Estimates, from a fitted model

For each compound: ML-estimated θ_D [kelvins]; ML-estimated modulus of compression [GPa]
CeSi2Mo2O = 407, 154
CeOs2Ge2 = 253, 145
Ir0.58Hf0.306Zr0.054Se2 = 196, 45.8
ScSRh = 381, 147
NaAl0.99Ga0.01Si = 376, 41.7
Ba2Y2CoTe2O12 = 408, 117
CoNiVSi = 391, 207
LiFeS2 = 294, 45.2